Estimated by a model fitted to DFT

beta-Ga2O3 [C2/m], As on O's site next to interstitial Li | ML-HSE06 | binding energy (positive if they attract) (Fermi level at mid-gap): -0.05 eV
4H-carborundum, interstitial Na atom paired with a B atom occupying a C lattice site | ML-HSE06 | binding energy (positive if they attract) (between neutral defects): 3.39 eV
tetragonal rutile stannic oxide, Be atom occupying a Sn lattice site paired with an Al atom occupying a Sn lattice site | ML-estimated HSE06 | binding energy (positive if they attract) (between neutral defects): 1.06 eV
wurtzite gallium(III) nitride [P6₃mc], Sn atom occupying a Ga lattice site paired with a Nb atom occupying a Ga lattice site | surrogate HSE06 | binding energy (positive if they attract) (between neutral defects): 0.11 eV
zinc-blende gallium(III) arsenide, Zr atom occupying a Ga lattice site paired with a La atom occupying a Ga lattice site | estimated HSE06 | binding energy (positive if they attract) (Fermi level at the conduction band's bottom): 0.05 eV
diamond-cubic germanium, interstitial Ni atom paired with a substitutional Ti dopant | ML-estimated HSE06 | binding energy (positive if they attract) (Fermi level at the conduction band's bottom): 0.19 eV
bixbyite indium sesquioxide, Na atom occupying an In lattice site paired with a Hf atom occupying an In lattice site | surrogate HSE06 | binding energy (positive if they attract) (Hf_In(+1) + Na_In(+1) → Hf_In–Na_In(+2)): -0.03 eV
θ-Al2O3 [C2/m], As on O's site next to a vacancy of O | ML-estimated HSE06 | binding energy (positive if they attract) (between neutral defects): 1.38 eV
indium gallium zinc oxide [P2/m], Zn antisite on the Ga site paired with a Ge atom occupying a Zn lattice site, ordered arrangement of the alloy atoms | ML-HSE06 | binding energy (positive if they attract) (Ge_Zn(+2) + Zn_Ga(-1) → Ge_Zn–Zn_Ga(+1)): 0.79 eV
α-quartz SiO2 [P3221], Sr on Si's site next to interstitial Cu | estimated HSE06 | binding energy (positive if they attract) (Sr_Si(0) + Cu_i(+2) → Sr_Si–Cu_i(+2)): 1.93 eV
monoclinic hafnium dioxide, O interstitial paired with an interstitial Li atom | surrogate HSE06 | binding energy (positive if they attract) (Fermi level at the host's own trapped hole's level): -0.85 eV
baddeleyite (zirconium oxide), W atom occupying a Zr lattice site paired with an In atom occupying a Zr lattice site | surrogate HSE06 | binding energy (positive if they attract) (In_Zr(-1) + W_Zr(+1) → In_Zr–W_Zr(0)): 0.35 eV